# Learned estimates of DFT results

| formula | space group | functional | shear modulus μ [GPa] |
|---|---|---|---|
| triclinic Zr15TaGe32 | #1 | ML-DFT-r2SCAN | 79 |
| monoclinic SrLa3PrCdPd | #8 | ML-DFT-r2SCAN | 14.9 |
| Si2Te2Pd8AuSe2 | I41md | ML-DFT-r2SCAN | 29.6 |
| tetragonal CaBeSe2 | #122 | ML-DFT-r2SCAN | 15.6 |